Ge0.77Ta0.23O1.34N0.52 glass; an ML model of a learned potential; mass density ρm: 4.8 g/cm³
ML MoTe2/Tl(10-10) interface; ML-r2SCAN+rVV10 with HSE06 band edges (remark: this method failed a lab check); n-type barrier height: 0.4 eV
amorphous C25H36Zr25N14 at 2.450 g/cm³; ML-r2SCAN+rVV10 (remark: a learned potential made the glass); Young's modulus of elasticity: 198 GPa
Li2RhO2(SeO4) (#25); ML-HSE06; estimated Eg: 1.5 eV